Estimated by a model fitted to DFT

ML-estimated r2SCAN+rVV10 predicts that tugarinovite-structured WO2(111) with a Ti(0001) overlayer (remark: this method has passed no lab check, and failed one on pairs that react) has a reversible work per unit area to separate the interface into two free surfaces of 4.1 J/m².
ML-estimated r2SCAN+rVV10 predicts that a NbC(100) [Fm-3m]/Y2BiO2(103) [I4/mmm] stack has a work per unit area to separate the interface into two free surfaces of 1.3 J/m².
ML-estimated r2SCAN+rVV10 predicts that a MnAs(10-10) [P63/mmc]/LaCu2(0001) [P6/mmm] stack has a work per unit area to separate the interface into two free surfaces of 2 J/m².
ML-estimated r2SCAN+rVV10 gives P63/mmc Os(0001) on Pnma YCuS2(100) (remark: this method failed a lab check: work of separation) a work per unit area to separate the interface into two free surfaces of 2 J/m².
ML-estimated r2SCAN+rVV10 predicts that an Er(0001) [P63/mmc]/TiNiSn(110) [F-43m] stack (remark: this method failed a lab check: work of separation) has a work per unit area to separate the interface into two free surfaces of 3.2 J/m².
ML-estimated r2SCAN+rVV10 predicts that a RbTbS2(10-14) [R-3m]/GeO2(10-10) [P3121] stack has a work per unit area to separate the interface into two free surfaces of 1.3 J/m².
ML-estimated r2SCAN+rVV10 gives Im-3m Fe(110) on R-3m KTbS2(10-14) (remark: this method failed a lab check: work of separation) a work per unit area to separate the interface into two free surfaces of 1.6 J/m².
ML-estimated r2SCAN+rVV10 predicts that an InTe(111) [Fm-3m]/Ti2InN(0001) [P63/mmc] stack has a work per unit area to separate the interface into two free surfaces of 2.6 J/m².